Values estimated by a neural network for possibly hypothetical materials:

Calculations on LaRbS4 in P4/nbm, #125 with ML-r²SCAN+rVV10 yield a hole effective mass of 0.67 m_0.
With ML-r²SCAN+rVV10, we obtain for RbGaBrCl3 in P1 a hole effective mass of 4.2 m_0.
Calculations on Mg3Zn3Sn4S4O10 in Ima2 with ML-r²SCAN+rVV10, averaged at 300 K yield a direction-averaged hole mass of 2.01 m_0.
Calculations on AsS$_{2}$ in C2 with ML-r²SCAN, without spin-orbit coupling, averaged at 300 K, over all directions yield a direction-averaged hole mass of 1.00 m_0.
Calculations on C$_{13}$H$_{14}$Br$_{2}$GeN$_{2}$ in Imm2 with ML-r²SCAN+rVV10 yield a hole effective mass of 4.1 m_0.
Calculations on Ca4Sb2SiSe11 in Cmc21 with ML-r²SCAN+rVV10 yield a hole effective mass of 1.70 m_0.
Calculations on K$_{2}$BaMg$_{2}$O$_{4}$ in C2/m with ML-r²SCAN yield a hole effective mass of 4.7 m_0.
With ML-r²SCAN+U+rVV10, we obtain for Ti$_{3}$PbI$_{2}$Br$_{4}$Cl$_{2}$ in C2 a hole effective mass of 5.9 m_0.
Calculations on NiO6ReSr in P312, #149 with ML-r²SCAN+U yield a hole effective mass of 5.1 m_0.
Calculations on nickel orthosilicate olivine with ML-r²SCAN+U yield a hole effective mass of 5.1 m_0.
Calculations on Sr$_{6}$LuSbAs$_{4}$O$_{20}$ in Pmn2$_{1}$ with ML-r²SCAN yield a hole effective mass of 10.9 m_0.
Calculations on Ba$_{6}$Mg$_{2}$GaAgTe$_{2}$S$_{8}$ in Cc with ML-r²SCAN+rVV10 yield a hole effective mass of 1.54 m_0.